{"compound": "monoclinic silver ruthenium oxide Ag2Ru2O7", "space_group": "#12", "method": "ML-r2SCAN and HSE06", "ε(0)": 11.8}